Estimates from a network trained on simulations for possibly hypothetical materials (not calculations)

1. K10Co4O9 (P1): ML-r2SCAN+U m$_h$ 31.3 mₑ